## Rb3Bi2Br9 (P21/c)
ML-HSEsol results
remark: without LO-TO splitting
highest phonon wavenumber at q = 0 (without LO–TO splitting): 185 cm⁻¹

## amorphous Ga oxynitride with 71% N
ML-r2SCAN+rVV10 results
remark: a learned potential made the glass
density ρ: 5.39 g/cm^3

## In5S5Br (Pmn21), (010) surface
ML-r2SCAN+D4 results
IP: 6.00 eV

## Ga0.125In0.875As/AlP0.3125As0.6875, (001) orientation, at the in-plane lattice constant of In0.75Al0.25As
ML-HSE06 with spin–orbit coupling results
remark: this method failed a lab check
ΔEv (In0.875Ga0.125As relative to AlAs0.6875P0.3125): 0.37 eV

## Er2TiP2 (Pm)
ML-HSE06 results
remark: 4f levels left out
predicted band gap: 0.00 eV

## AlGeO3 (P-31m), F-for-O substitution (F_O), at the defect's most favorable μ limit
ML-r2SCAN with HSE06 band edges results
remark: further charges may be stable
formation energy ΔEf with the Fermi level at the center of the bandgap: 1.31 eV

## amorphous (TiO2)0.63(SiO2)0.37
ML-r2SCAN+rVV10 results
remark: a learned potential made the glass
tensile modulus: 84 GPa

## YGa2 contact to AlN(10-10)
ML-r2SCAN results
interface energy E_int: 1.73 J/m^2

## U2Ti2Tl2GeO13 (I4mm)
ML-r2SCAN results
rigidity modulus: 50 GPa

## polar orthorhombic hafnia-structured HfO2(210) with a CuAu(101) overlayer
ML-r2SCAN+rVV10 results
remark: this method failed a lab check
interfacial work of separation: 1.07 J/m^2

## C6H8CdBr2N4 (C2/c)
ML-r2SCAN+rVV10 results
effective mass of electrons: 3.0 mₑ

## Cd2Si3Se6S2 (P2)
ML-DD-r2SCANH with spin-orbit coupling results
predicted band gap: 3.41 eV